# Estimates from a network trained on simulations

Calculations on Tl(0001) in contact with HfO2(001) (baddeleyite structure) with ML-r2SCAN+rVV10 with HSE06 band edges yield an electron barrier of 1.36 eV.
Calculations on Rh(001) in contact with LaScO3(100) (orthorhombic perovskite type) with ML-r2SCAN+rVV10 with HSE06 band edges yield an electron barrier of 2.67 eV.
With ML-r2SCAN+rVV10 with HSE06 band edges, we obtain for Al(111) in contact with SnO2(110) (rutile type) an electron barrier of -0.49 eV.
Calculations on CuZn(110) in contact with TiO2-ended SrTiO3(001) (cubic perovskite type) with ML-r2SCAN+rVV10 with HSE06 band edges yield an electron barrier of 0.30 eV.